Compound & Space group & Method & Remark & Highest phonon wavenumber at q = 0 (without LO–TO splitting) [cm⁻¹] \\
\hline
YFr$_3$F$_6$ & I4/mmm & ML-r2SCAN0 & without LO-TO splitting & 479 \\